Learned estimates of DFT results for materials that may not exist:

Calculations on Ag2ZnSiSeS3 (space group P1) (temperature: 300) with ML-r2SCAN+rVV10 yield a κ_L (avg., isotopically pure, 300 K, r2SCAN-BTE) of 0.61 W/mK. With ML-r2SCAN+rVV10, we obtain for lanthanum bromide (space group Cmcm) (for T = 300 K) an isotopically pure lattice thermal conductivity of 1.93 W/mK. With ML-r2SCAN+rVV10, we obtain for La4Sb3Te2SN9 (space group C2/m) (for T = 300 K) an isotopically pure lattice thermal conductivity of 3.06 W/mK. Calculations on ZnAl2SnAs4 (space group I-42m) with ML-r2SCAN+rVV10 yield a κ_L (avg., isotopically pure, 300 K, r2SCAN-BTE) of 26.0 W/mK. Calculations on NaErW2O8 (space group P2/c) (for T = 300 K) with ML-r²SCAN yield an isotopically pure lattice thermal conductivity of 2.18 W/mK. Calculations on Ca2Cu2HfS5 (space group C2/m) with ML-r²SCAN yield a κ_L (avg., isotopically pure, 300 K, r2SCAN-BTE) of 1.68 W/mK. Calculations on ScCl3 (space group Cmcm) (at 300 K) with ML-r2SCAN+rVV10 yield an isotopically pure lattice thermal conductivity of 3.6 W/mK. With ML-r2SCAN+rVV10, we obtain for AuSbS (space group Pca21) (for T = 300 K) an isotopically pure lattice thermal conductivity of 5.0 W/mK.